Surrogate-model predictions

## P63/mmc PtSn(10-10) on P3121 BeF2(01-11)
estimated r2SCAN+rVV10 results
remark: this method failed a lab check: work of separation
work of separation: 0.5 J/m²

## rhombohedral Ni3C(10-14)/tetragonal CuGaSe2(110) junction
estimated r2SCAN+rVV10 results
remark: this method failed a lab check: work of separation
work of separation: 2.4 J/m²

## A15 Nb3Te(111)/tetragonal Ti4O5(101) junction
estimated r2SCAN+rVV10 results
work of separation: 3.4 J/m²

## fcc Th(111)/cubic Li3Sb(111) junction
estimated r2SCAN+rVV10 results
remark: this method failed a lab check: work of separation
work of separation: 1 J/m²